Machine-learning estimates, not calculations

When Os (0001)/CuTe (001) is calculated with ML-estimated r2SCAN+rVV10, the work of separation is 1.6 J/m².